NaBC<sub>4</sub>N<sub>4</sub> [#215] by ML-DFT-r2SCAN => electron band mass 7 m_0
Zn<sub>2</sub>Mn(PO<sub>4</sub>)<sub>2</sub> [#14] by ML-r2SCAN+U and HSE06 => high-frequency relative permittivity 2.7
Ba8BiZrTi5TaO24 [Cm] by ML-DFT-HSE06 => estimated energy band gap 3.6 eV
NaGaP<sub>2</sub>S<sub>6</sub> [#43], (310) slab by ML-DFT-r2SCAN => specific surface energy 0.2 J m-2
glassy Zn-Al-O (cation ratio Zn:Al = 86:14) by ML-r2SCAN+rVV10 (remark: a learned potential made the glass) => Young's modulus 91 GPa
a-ZrO<sub>2</sub>/CrSi<sub>3</sub> interface, interfacial oxygen 7 nm⁻² by ML-DFT-r2SCAN (remark: a learned potential made the glass; this method failed a lab check) => effective workfunction Φ<sub>eff</sub> 4.0 eV
glassy phosphorus silicon tantalum oxide (P<sub>0.7</sub>Si<sub>0.26</sub>Ta<sub>0.04</sub>O<sub>2.37</sub>) by ML-DFT-r2SCAN (remark: a learned potential made the glass) => estimated energy gap including band tails 4.3 eV
Y<sub>2</sub>TiCuSn [#129], (102) slab by ML-DFT-PBEsol => electron work function 3.6 eV
CaCo7Si3 [I4/mmm] by ML-DFT-r2SCAN => bulk modulus B 146 GPa
Ag [Fm-3m], dilute Al solute by ML-DFT-r2SCAN => solution enthalpy referenced to the pure solute element -0.2 eV
TiSe<sub>2</sub>/ML InSe contact by ML-r2SCAN+rVV10 with HSE06 band edges (remark: this method failed a lab check) => n-SBH 1.3 eV
As<sub>3</sub>ScS<sub>6</sub> [#148], As/Sc site exchange, charge: 0 by ML-r2SCAN+rVV10 => site-exchange energy for two neighboring atoms 0.5 eV
Al5CoGa4 [P4/mmm] by ML-DFT-r2SCAN => bulk modulus B 92 GPa
TbPdAs [#62], (101) slab by ML-DFT-r2SCAN => specific surface energy 1.2 J m-2
LiThNSe [#166] by ML-DFT-r2SCAN => static dielectric constant κ 17
MoN on diamond(111) by ML-r2SCAN with HSE06 band edges (remark: this method failed a lab check) => n-SBH 4.2 eV
Cd<sub>2</sub>Be<sub>3</sub>Se<sub>5</sub> [#5] by ML-r2SCAN+rVV10 => effective mass of a hole (m*<sub>h</sub>) 0.7 m_0
MnNb<sub>20</sub>In<sub>2</sub>Ni<sub>21</sub>Os [#122], (111) slab by ML-DFT-r2SCAN => specific surface energy 2.4 J m-2
Al(110)/ML SnO contact by ML-r2SCAN+rVV10 with HSE06 band edges (remark: this method failed a lab check) => n-SBH 1.6 eV
glassy Se-Ag-Sn-Ge (26 at.% Ag, 11 at.% Sn and 10 at.% Ge, balance Se) by ML-r2SCAN+rVV10 (remark: a learned potential made the glass) => ρ 6.0 g/cm^3
InBO<sub>3</sub> [#62], (100) slab by ML-DFT-r2SCAN => IP 7.2 eV
ML WS<sub>2</sub>–a-Sc<sub>0.9</sub>Al<sub>0.1</sub>O<sub>1.5</sub> interface by ML-r2SCAN with hybrid band edges (remark: a learned potential made the glass; this method failed a lab check) => ΔE<sub>c</sub> (barrier for electrons) 2.4 eV
Ti<sub>17</sub>S<sub>18</sub> [#5] by ML-DFT-r2SCAN => ΔH<sub>f</sub> -1.6 eV atom⁻¹
BeZn<sub>2</sub>Sn<sub>3</sub>O<sub>9</sub> [#167] by ML-DFT-HSE06 => estimated energy band gap 3.4 eV